Machine-learning estimates, not calculations

Compound & Functional & Remark & Interfacial work of separation [J/m²] \\
\hline
tetragonal Ni$_{3}$P (101)/monoclinic Cu$_{6}$Sn$_{5}$ (110) & ML-estimated r2SCAN+rVV10 & - & 2.55 \\
cubic Au (100)/hexagonal MoN (11-20) & ML-estimated r2SCAN+rVV10 & - & 2.65 \\
Fm-3m VH2(110) on Pbcn W2C(010) & ML-estimated r2SCAN+rVV10 & - & 4.23 \\
Pm-3m Ni3Ge(110) on P-3m1 ZrTe2(0001) & ML-estimated r2SCAN+rVV10 & - & 1.81 \\
cubic ErAs (100)/cubic LuMg (100) & ML-estimated r2SCAN+rVV10 & - & 1.92 \\
hexagonal SrIn$_{2}$P$_{2}$ (10-10)/cubic CdS (110) & ML-estimated r2SCAN+rVV10 & - & 0.73 \\
F-43m CdTe(111)A on Imm2 SrSi6N8(010) & ML-estimated r2SCAN+rVV10 & - & 0.93 \\
Pm-3m Ni3Si(110) on P-3m1 Pr2O3(0001) & ML-estimated r2SCAN+rVV10 & this method failed a lab check: work of separation & 2.11 \\
orthorhombic Ru$_{2}$Si (001)/hexagonal VB$_{2}$ (10-11) & ML-estimated r2SCAN+rVV10 & - & 3.47 \\
orthorhombic TiB (001)/tetragonal FeGa$_{3}$ (001) & ML-estimated r2SCAN+rVV10 & this method failed a lab check: work of separation & 3.77 \\
Au (111) deposited on tugarinovite-type WO$_{2}$ (111) & ML-estimated r2SCAN+rVV10 & this method has passed no lab check, and failed one on pairs that react & 1.34 \\
cubic YPt$_{2}$ (111)/cubic LaMg$_{2}$ (111) & ML-estimated r2SCAN+rVV10 & - & 3.26 \\